# Neural-network predictions for materials that may not exist (not simulated directly)

According to ML-r²SCAN, one nitrogen and one sulfur atom with their lattice sites swapped in sodalite-type Mg4P6N12S (charge: 0) has an E_f (close antisite pair) of 4.86 eV.